Throughout this document, values are a machine-learned model's estimates of what the named functional would produce, not calculations or measurements. Some random noise has been added.

The interstitial binding energy (relative to the existing neutral cluster and a distant neutral interstitial, positive if bound) that ML-estimated HSE06 assigns to interstitial Sc added to a monovacancy with three Mg substituted in its first shell in diamond cubic silicon (Fd-3m, no. 227) is 2.2 eV.
Within ML-estimated HSE06, the association energy (energy released on pairing) for neutral pair from neutral constituents for Li on Zr's site next to Re on Hf's site in HfZrO4 (Pc, an ordered alloy) comes to about 2.9 eV.
Modelling an extra S atom between lattice sites added to a vacancy decorated with two As on adjacent substitutional sites in α-Ge with ML-estimated HSE06, one finds that the interstitial trapping energy (energy before capture minus energy after, neutral charge states throughout) is 2.4 eV.
Modelling a gold-on-germanium substitution adjacent to a vanadium-on-silicon substitution in zinc-blende Si0.5Ge0.5 (ordered alloy phase) with ML-estimated HSE06, one finds that the binding energy of the complex for neutral pair from neutral constituents (energy cost of separating the pair) is 1.1 eV.
Applied to Ge at a site normally held by Te and a vacant Te site side by side in ML MoTe2, ML-estimated HSE06 gives the pair binding energy (energy of the isolated neutral defects minus that of the neutral pair) as about 0.6 eV.
With ML-estimated r2SCAN+rVV10, the interfacial work of separation for an interface holding an amount of S equivalent to 0.85 ML between Ta (110) and B-type pentoxide-structured Nb2O5 (111) (remark: this method failed a lab check: a work of adhesion's change between two substrates) is about 0.30 J/m².
The table lists the ML-estimated r²SCAN relaxed work of adhesion for Au (111) in contact with rock salt-structured VC (001) across an interface containing 9.3 atoms of C per square nanometre (remark: not checked against measurements) as about 0.75 J/m².
According to ML-estimated HSE06, the interstitial trapping energy for one F atom in an interstitial position added to a cluster of three Se substituted next to a vacancy in Ge (remark: all defects neutral) equals about 2.0 eV.
The ML-estimated HSE06 functional places the E_bind for neutral pair from neutral constituents (positive if bound) for a pair made of In-site Ta and N in an interstitial position in zinc-blende InP at about 3.2 eV.
ML-estimated r²SCAN interfacial segregation energy (energy at the preferred interface site, taking the semiconductor interior as zero) for an interstitial Ni atom at the boundary between Si (111) and a film of Re (remark: an idealized interface): -2.05 eV.
The ML-estimated r²SCAN relaxed work of separation for the Sb (0001)/Zr-terminated aluminium diboride-structured ZrB2 (0001) boundary decorated with F impurities at 1.2e15 cm⁻² (remark: not checked against measurements) is 0.0 J/m².
Based on ML-estimated r²SCAN, the segregation energy (energy change on moving the dopant from inside the semiconductor to its most stable interface site) for an interstitial Pt atom in the interfacial region of Al0.6Si0.4O1.7/Si (100) (remark: an idealized interface; a learned potential made the glass) is estimated at -0.41 eV.
Within the ML-estimated HSE06 approximation, the association energy for neutral pair from neutral constituents (positive means attraction) for a complex of a zirconium monovacancy and strontium at the zirconium position (V_Zr–Sr_Zr) in HfZrO4 (Pc, alloy with ordered site occupancy) takes the value -0.52 eV.
We consider an interstitial B atom at the plane of contact between LaSi2 and Ge (100) (remark: an idealized interface), for which the ML-estimated r²SCAN segregation energy (negative when the best interface site is more stable than a site inside the semiconductor) is -2.58 eV.
Within the ML-estimated r²SCAN approximation, the segregation energy per dopant atom for P on a host lattice site sitting between the Ti3Rh5 film and the Si (111) surface (remark: an idealized interface) takes the value -0.8 eV.
If ML-estimated HSE06 is used for the Ta interstitial bound to the Si2V complex in diamond-cubic Ge, the resulting attachment energy (one extra neutral interstitial joining a neutral cluster, positive if bound) is 3.4 eV.
Applied to Sn (100) deposited over a sheet density of 1.4e15 S atoms per cm² on antifluorite-structured Li2O (111) (remark: not checked against measurements), ML-estimated r²SCAN gives the relaxed separation energy per unit area as about 0.12 J/m².
For the interfacial work of separation (both surfaces relaxed, impurity retained by the one that binds it more strongly) for an interface holding 2.9e14 atoms/cm² of N between Pd (111) and delafossite-structured PtCoO2 (01-12) (remark: not checked against measurements), the ML-estimated r²SCAN value is about 1.72 J/m².
